P2₁/c TaON(100) on top of P4₂/mnm RuIn₃(001), fit 3 / ML-r²SCAN+rVV10 (remark: this method failed a lab check) / ideal work of separation 0.99 J/m²
Pm3̄m FeCo(110) on top of P4/nmm PbBrF(001) / ML-r²SCAN+rVV10 (remark: this method failed a lab check) / ideal work of separation 0.71 J/m²
I4̄2m Zr₃GeO₈(101) on top of Pm3̄m LaSn₃(100) / ML-r²SCAN+rVV10 (remark: this method failed a lab check) / ideal work of separation 1.66 J/m²
F-43m InP(100) on P-3m1 Mg3Nb6O11(11-20) / ML-r²SCAN+rVV10 (remark: this method failed a lab check) / ideal work of separation 1.66 J/m²
Imma BaAg₂(011) on top of Pnma CaSnO₃(010) / ML-r²SCAN+rVV10 (remark: this method failed a lab check) / ideal work of separation 1.90 J/m²
Pnnm OsP₂(101) on top of P6₃mc GaN(101̄0) / ML-r²SCAN+rVV10 (remark: this method failed a lab check) / ideal work of separation 2.26 J/m²
Pm-3m HoTl(110) on R-3m PtCoO2(0001) / ML-r²SCAN+rVV10 (remark: this method failed a lab check) / ideal work of separation 5.55 J/m²
C2/c Cu₆Sn₅(001) on top of Fm3̄m Cu(110), fit 3 / ML-r²SCAN+rVV10 (remark: this method failed a lab check) / ideal work of separation 2.67 J/m²
P4/mmm TaRu(101) on top of I4̄2d SiO₂(101), fit 2 / ML-r²SCAN+rVV10 (remark: this method failed a lab check) / ideal work of separation 2.91 J/m²
Pm3̄m YZn(100) on top of I4̄ ZnAl₂Se₄(100) / ML-r²SCAN+rVV10 (remark: this method failed a lab check) / ideal work of separation 1.88 J/m²
P3̄m1 Ag₂F(011̄1) on top of P2₁/c As₂S₃(010) / ML-r²SCAN+rVV10 (remark: this method failed a lab check) / ideal work of separation 0.54 J/m²
Fm3̄m LuS(100) on top of Fm3̄m CdO(100) / ML-r²SCAN+rVV10 (remark: this method failed a lab check) / ideal work of separation 2.51 J/m²